These calculated values have been blurred a little, so none is exact

| crystal | symmetry | case | method | remark | result |
|---|---|---|---|---|---|
| wurtzite GaN | - | C_Ga-O_N pair | approximate HSE06 | - | transition level above valence band (+2/+1) 2.84 eV |
| HfSiO4 | I41/amd | Ru_i, q = +2, zircon-type | approximate r2SCAN | At the highest saddle the closed shell isn't the lowest electronic state; If the spin changes on the way, to 2 unpaired electrons, the barrier in r2SCAN could be as low as 1.84 eV; If the spin changes on the way, to 2 unpaired electrons, the barrier in HSE06 could be as low as 1.96 eV | long-range migration barrier (along [0 0 1]) 2.14 eV |
| InGaZnO4 | P2/m | Co migration by the interstitial mechanism, ordered crystalline, charge +2, unpaired electrons: 3 | approximate r2SCAN | - | long-range migration barrier (along [0 1 0]) 0.17 eV |
| monoclinic ZrO2 | - | Si occupying one Zr site and an extra F atom between lattice sites on neighbouring sites | approximate HSE06 | Si_Zr–F_i(+1) can rearrange into a lower defect; Si_Zr–F_i can rearrange into a lower defect; the host may rearrange around Si_Zr–F_i(+1); the host may rearrange around Si_Zr–F_i(+2) | location of ε(+2/+1) above the valence band edge 1.02 eV |
| diamond cubic Si | Fd-3m | one N atom in an interstitial position adjacent to interstitial O | approximate HSE06 | - | charge-neutral pair binding energy 1.32 eV |
| diamond-cubic Ge | Fd-3m | N replacing a Ge atom paired with a vacancy on the Ge site | approximate HSE06 | - | complex binding energy for total charge 0 1.75 eV |
| monoclinic HfO2 | P21/c | single Lu atom replacing Hf and the Ta-on-Hf substitution on neighbouring sites | approximate HSE06 | - | binding energy (positive if they attract) (Lu_Hf(-1) + Ta_Hf(+1) → Lu_Hf–Ta_Hf(0)) 0.35 eV |
| cuprite Cu2O | - | Zn on the Cu sublattice paired with the Mg_Cu substitutional defect at nearest-neighbour distance | approximate HSE06 | the host may rearrange around Mg_Cu–Zn_Cu(0) | charge-neutral pair binding energy 0.95 eV |
| zinc-blende ZnSe | - | +1 state of Cl(Se) diffusing via V(Se) | approximate r2SCAN | - | energy barrier for diffusion (excluding formation) (in all three dimensions) 1.93 eV |
| Hf0.5Zr0.5O2 in hafnia's polar orthorhombic form, with Hf and Zr in alternate (001) planes | - | La_Hf substitution next to Ti at a Hf site | approximate HSE06 | - | transition level above valence band (0/-1) 0.95 eV |
| α-quartz SiO2 | P3221 | complex of C substituting for Si and a Na atom at an interstitial site | approximate HSE06 | C_Si–Na_i can rearrange into a lower defect | transition level for +2/+1 relative to the VBM 0.02 eV |
| tetragonal SrTiO3 | - | C_O–V_O pair with charge 0 | approximate HSE06 | - | migration barrier (in all three dimensions) 1.82 eV |
| A-type La2O3 | - | interstitial H | approximate HSE06 | - | transition level below conduction band (+1/-1) 1.01 eV |
| 4H-SiC | P63mc | O substituting for C next to Ti substituting for Si | approximate HSE06 | - | +1/0 transition level relative to the CBM (downward) 0.41 eV |
| wurtzite AlN | - | Li_Al-Li_Al pair | approximate HSE06 | Li_Al–Li_Al(-4) may not be converged; Li_Al–Li_Al can rearrange into a lower defect | binding energy evaluated at the conduction band's bottom -2.67 eV |
| β-Ga2O3 | - | nearest-neighbor pair of the O vacancy and an In_Ga substitution | approximate HSE06 | - | binding energy when E_F lies at the host's own trapped hole's level -0.04 eV |